- antimony telluride monolayer supported on Td-WTe2: ML-r2SCAN+rVV10 work of separation without relaxation 0.26 J/m²
- monolayer SnO on RuAl(110): ML-r2SCAN+rVV10 work of separation without relaxation 2.01 J/m²
- molybdenum disulfide monolayer supported on titanium disulfide: ML-r2SCAN+rVV10 work of separation without relaxation 0.28 J/m²
- zirconium nitride chloride monolayer supported on Td-WTe2: ML-r2SCAN+rVV10 work of separation without relaxation 0.22 J/m²